ML-r2SCAN predicts that NiAu2F8 in P21/c has an inverse volume compressibility of 29 GPa.

ML-r2SCAN gives Mg6MnIn2 in P-62m an inverse volume compressibility of 45 GPa.

ML-r2SCAN predicts that Co6 Mo1 V1 in I4/mmm has an inverse volume compressibility of 205 GPa.

ML-r²SCAN+U predicts that CdAlRhO4 in C2/c has an inverse volume compressibility of 179 GPa.

ML-r2SCAN predicts that Nb3 Sc21 Si40 in P6_3/m has an inverse volume compressibility of 108 GPa.

ML-r2SCAN gives Ba2 Ge1 Hf3 O10 in P2_1 an inverse volume compressibility of 111 GPa.

ML-r2SCAN gives Ca2 Mg1 Te3 in Immm an inverse volume compressibility of 42 GPa.

ML-r2SCAN predicts that Co50 Fe2 Ni8 Sb1 Te3 in P-6 has an inverse volume compressibility of 150 GPa.

ML-r²SCAN+U gives CsGaCrF6 in R-3 an inverse volume compressibility of 36 GPa.

ML-r²SCAN+U predicts that CuMn2(NbO4)2 in P-1 has an inverse volume compressibility of 116 GPa.

ML-r²SCAN+rVV10 predicts that In2 Mg2 P2 Se1 Te1 in R3m has an inverse volume compressibility of 54 GPa.

ML-r2SCAN predicts that Cu12 P1 S16 Sb3 in Amm2 has an inverse volume compressibility of 76 GPa.